Estimates from a network trained on simulations for possibly hypothetical materials (not calculations).

NiPdSi [P6̄2m], (112̄1) surface by ML-RPBE => adsorption energy of H by RPBE -0.51 eV
Ba₃Mn₃SiMo₃Rh₃ [P6₃/mmc], (0001) surface by ML-RPBE => adsorption energy of O by RPBE -1.02 eV
MnN [F4̄3m], (111) surface by ML-RPBE => adsorption energy of Cl by RPBE -0.79 eV
Ta₃SiC₂ [P6₃/mmc], (112̄3) surface by ML-RPBE => adsorption energy of S by RPBE -2.12 eV
Ti₁₀Cr₅Sn₄Ge₁₂ [P1], (011) surface by an ML model of the study of adsorption in HSE06 (starting from r²SCAN's structures) => adsorption energy of CO by HSE06 -1.82 eV
Zr2CrFe3 [Amm2], (140) surface by ML-RPBE => adsorption energy of OOH by RPBE 1.48 eV
Ba2RhMg [R3m], (0001) surface by an ML model of the study of adsorption in HSE06 (starting from r²SCAN's structures) => adsorption energy of CO by HSE06 -0.96 eV
Zn₂AsP [Pca2₁], (403) surface by ML-RPBE => adsorption energy of CO by RPBE -0.28 eV